In$_3$Ti$_2$Si$_3$ in P6$_3$/mcm was studied in ML-DFT (r2SCAN), where its E$_f$ equals -0.22 eV per atom.